Learned estimates of DFT results (not simulated directly):

crystal  space group  case  functional  remark  result
AgCd₂AlS₄  #121  point defect N(S)  ML-hybrid DFT (HSE06)  further charges may be stable  E(0/-1) - E_VBM 0.73 eV
KTaW₂Si₆N₁₂  #189  -  ML-DFT (r2SCAN)  -  predicted band gap Eg 1.65 eV